Surrogate-model predictions

surrogate r²SCAN+rVV10 run on ZrSiS(001) [P4/nmm]/Sr4P2O(001) [I4/mmm] interface (remark: this method failed a lab check: work of separation) finished: interfacial work of separation = 0.62 J/m²
surrogate r²SCAN+rVV10 run on Cu15Si4(100) [I-43d]/InI(010) [Cmcm] interface (remark: this method failed a lab check: work of separation) finished: interfacial work of separation = 0.99 J/m²
surrogate r²SCAN+rVV10 run on Fm-3m LaH2(111) on Pnma MoGe2(001) finished: interfacial work of separation = 2.3 J/m²
surrogate r²SCAN+rVV10 run on Rh2P(100) [Fm-3m]/Au(100) [Fm-3m] interface finished: interfacial work of separation = 3.28 J/m²
surrogate r²SCAN+rVV10 run on Mg(0001) [P63/mmc]/NbAs2(20-1) [C2/m] interface finished: interfacial work of separation = 1.85 J/m²
surrogate r²SCAN+rVV10 run on ScRh3(100) [Pm-3m]/PtCoO2(0001) [R-3m] interface finished: interfacial work of separation = 5.83 J/m²
surrogate r²SCAN+rVV10 run on MnPt(110) [P4/mmm]/Ga4GeO8(001) [C2/m] interface (remark: this method failed a lab check: work of separation) finished: interfacial work of separation = 1.83 J/m²
surrogate r²SCAN+rVV10 run on Ag2F(01-11) [P-3m1]/CaZn2P2(10-11) [P-3m1] interface (remark: this method failed a lab check: work of separation) finished: interfacial work of separation = 1.11 J/m²
surrogate r²SCAN+rVV10 run on P21/m Bi2In4S9(100) on Fm-3m BaO(100) finished: interfacial work of separation = 0.38 J/m²
surrogate r²SCAN+rVV10 run on P6322 Ni3N(11-21) on P-6m2 NbN(10-10) finished: interfacial work of separation = 2.54 J/m²
surrogate r²SCAN+rVV10 run on P63/mmc Co(10-10) on Fm-3m Ag(110) finished: interfacial work of separation = 2.93 J/m²
surrogate r²SCAN+rVV10 run on GaN(10-10) [P63mc]/YVO4(110) [I41/amd] interface finished: interfacial work of separation = 1.31 J/m²
surrogate r²SCAN+rVV10 run on Zr(0001) [P63/mmc]/YPt3(100) [Pm-3m] interface finished: interfacial work of separation = 5.71 J/m²
surrogate r²SCAN+rVV10 run on NbRu(111) [P4/mmm]/Hf5Te4(110) [I4/m] interface finished: interfacial work of separation = 2.59 J/m²
surrogate r²SCAN+rVV10 run on CaWO4(001) (scheelite type) with an In(101) overlayer (remark: this method failed a lab check: a work of adhesion's change between two substrates) finished: interfacial work of separation = 0.36 J/m²
surrogate r²SCAN+rVV10 run on WN(10-10) [P-6m2]/As2O5(100) [P212121] interface (remark: this method failed a lab check: work of separation) finished: interfacial work of separation = 2.07 J/m²